# Properties predicted by machine learning for possibly hypothetical materials

CaNiOsO6 in P312, no. 149
functional: ML-r2SCAN+U shifted to the HSE06 gap
ideal solar conversion efficiency of a 0.5 micron thick PV cell without phonon-assisted absorption: 26.1 %

MnGe2S3 in Pnma, no. 62
functional: ML-r2SCAN+rVV10 shifted to the HSE06 gap
ideal solar conversion efficiency of a 0.5 micron thick PV cell without phonon-assisted absorption: 20.6 %

Zn2GaF7 in P4_2/mmc, no. 131
functional: ML-r2SCAN shifted to the HSE06 gap
ideal solar conversion efficiency of a 0.5 micron thick PV cell without phonon-assisted absorption: 0.0 %

Rb2KYBr6 in P2_1/c, no. 14
functional: ML-r2SCAN shifted to the HSE06 gap + SOC
ideal solar conversion efficiency of a 0.5 micron thick PV cell without phonon-assisted absorption: 0.0 %

RbSnCl3 in Pnma
functional: ML-r2SCAN shifted to the HSE06 gap
ideal solar conversion efficiency of a 0.5 micron thick PV cell without phonon-assisted absorption: 0.6 %

Mg2SSe in I-42d
functional: ML-r2SCAN+rVV10 shifted to the HSE06 gap
ideal solar conversion efficiency of a 0.5 micron thick PV cell without phonon-assisted absorption: 0.0 %

C10H24AlNO in P-1, no. 2
functional: ML-r2SCAN+rVV10 shifted to the HSE06 gap
ideal solar conversion efficiency of a 0.5 micron thick PV cell without phonon-assisted absorption: 0.0 %

PrY3Te6 in P21/m
functional: ML-r2SCAN shifted to the HSE06 gap
ideal solar conversion efficiency of a 0.5 micron thick PV cell without phonon-assisted absorption: 16.0 %

Y2BiGaS6 in P21/m
functional: ML-r2SCAN+rVV10 shifted to the HSE06 gap
ideal solar conversion efficiency of a 0.5 micron thick PV cell without phonon-assisted absorption: 5.2 %

Ca4CoS5 in I-42m, no. 121
functional: ML-r2SCAN shifted to the HSE06 gap
ideal solar conversion efficiency of a 0.5 micron thick PV cell without phonon-assisted absorption: 1.1 %

Ca2GaSbO6 in R3, no. 146
functional: ML-r2SCAN shifted to the HSE06 gap
ideal solar conversion efficiency of a 0.5 micron thick PV cell without phonon-assisted absorption: 0.0 %

Ba9In4B2N12 in P-1
functional: ML-r2SCAN shifted to the HSE06 gap
ideal solar conversion efficiency of a 0.5 micron thick PV cell without phonon-assisted absorption: 16.3 %

Y4Bi2O9 in P1, no. 1
functional: ML-r2SCAN shifted to the HSE06 gap
ideal solar conversion efficiency of a 0.5 micron thick PV cell without phonon-assisted absorption: 0.3 %

C6H14Zr3N2O6 in P21212
functional: ML-r2SCAN+rVV10 shifted to the HSE06 gap
ideal solar conversion efficiency of a 0.5 micron thick PV cell without phonon-assisted absorption: 0.1 %

Lu3Mn2Ga4BO14 in R32, no. 155
functional: ML-r2SCAN shifted to the HSE06 gap
ideal solar conversion efficiency of a 0.5 micron thick PV cell without phonon-assisted absorption: 0.3 %

CaAu2Se2 in I4_1/amd, no. 141
functional: ML-r2SCAN+rVV10 shifted to the HSE06 gap
ideal solar conversion efficiency of a 0.5 micron thick PV cell without phonon-assisted absorption: 17.5 %

La3AsN2 in R-3m, no. 166
functional: ML-r2SCAN shifted to the HSE06 gap + SOC
ideal solar conversion efficiency of a 0.5 micron thick PV cell without phonon-assisted absorption: 10.8 %

C22H18N4O4 in C2/m, no. 12
functional: ML-r2SCAN+rVV10 shifted to the HSE06 gap
ideal solar conversion efficiency of a 0.5 micron thick PV cell without phonon-assisted absorption: 4.1 %

CsInHP3O10 in C2, no. 5
functional: ML-r2SCAN shifted to the HSE06 gap
ideal solar conversion efficiency of a 0.5 micron thick PV cell without phonon-assisted absorption: 0.0 %

MgZnSi2As4P6 in P1, no. 1
functional: ML-r2SCAN shifted to the HSE06 gap
ideal solar conversion efficiency of a 0.5 micron thick PV cell without phonon-assisted absorption: 18.6 %

Ga4GeS7 in P-3m1, no. 164
functional: ML-r2SCAN+rVV10 shifted to the HSE06 gap
ideal solar conversion efficiency of a 0.5 micron thick PV cell without phonon-assisted absorption: 4.7 %

ZnCoCl4 in C2221
functional: ML-r2SCAN+U+rVV10 shifted to the HSE06 gap
ideal solar conversion efficiency of a 0.5 micron thick PV cell without phonon-assisted absorption: 0.0 %

Sc3InS6 in Cmc2_1, no. 36
functional: ML-r2SCAN+rVV10 shifted to the HSE06 gap
ideal solar conversion efficiency of a 0.5 micron thick PV cell without phonon-assisted absorption: 5.4 %

U3MnNi3O14 in Cm, no. 8
functional: ML-r2SCAN shifted to the HSE06 gap + SOC
ideal solar conversion efficiency of a 0.5 micron thick PV cell without phonon-assisted absorption: 9.3 %